Estimates for ideal, clean interfaces

estimated r2SCAN+rVV10 predicts that KAgO(101) deposited on RuAl₂(111) has a work of separation of 1.38 J/m².

estimated r2SCAN+rVV10 gives ZrAl₃(001) deposited on ScSb(100) a work of separation of 1.97 J/m².

estimated r2SCAN+rVV10 gives FePt(100) deposited on Ta₂AlC(0001) a work of separation of 5.45 J/m².

estimated r2SCAN+rVV10 gives Au(111) deposited on LaFeO₃(100) (remark: this method failed a lab check: work of separation) a work of separation of 0.85 J/m².

estimated r2SCAN+rVV10 gives I41/amd GdVO4(110) on P63mc GaN(10-10) a work of separation of 1.11 J/m².

estimated r2SCAN+rVV10 gives BaHCl(101) deposited on cubic CdSe(100) a work of separation of 0.63 J/m².

estimated r2SCAN+rVV10 gives Sr₃As₄(110) deposited on FeAs₂(101) a work of separation of 1.12 J/m².

estimated r2SCAN+rVV10 gives P-3m1 ZrTe2(0001) on Cmcm InI(010) (remark: this method failed a lab check: work of separation) a work of separation of 0.33 J/m².

estimated r2SCAN+rVV10 predicts that Pnma ZrGe(010) on Cm B4C(010) (remark: this method failed a lab check: work of separation) has a work of separation of 3.26 J/m².

estimated r2SCAN+rVV10 predicts that ZrMo₂(100) deposited on Pd₂Ge(101̄0) has a work of separation of 4.31 J/m².

estimated r2SCAN+rVV10 predicts that AgAuF₄(110) deposited on InSb(110) has a work of separation of 0.88 J/m².

estimated r2SCAN+rVV10 gives ZrSi₂(010) deposited on Co₂AlSi₂(011̄1) a work of separation of 3.18 J/m².

estimated r2SCAN+rVV10 predicts that AgCl(110) deposited on DyCl₃(010) has a work of separation of 0.38 J/m².

estimated r2SCAN+rVV10 predicts that NbRh₃(110) deposited on Pd₂Si(101̄0) has a work of separation of 3.91 J/m².

estimated r2SCAN+rVV10 predicts that CaZn₂As₂(101̄1) deposited on CaMg₂Sb₂(0001) has a work of separation of 0.8 J/m².

estimated r2SCAN+rVV10 predicts that TaP(101) deposited on Zr₅Te₄(110) has a work of separation of 1.54 J/m².